Estimated by a model fitted to DFT

| compound | functional | remark | work of separation [J/m²] |
|---|---|---|---|
| film of TiAl (101) on Si-terminated Mo$_{5}$Si$_{3}$ (110) | ML-r²SCAN+rVV10 | this method has passed no lab check, and failed one on pairs that react | 3.41 |
| Er (0001)/YVO$_{4}$ (100) | ML-r²SCAN+rVV10 | this method failed a lab check: work of separation | 2.41 |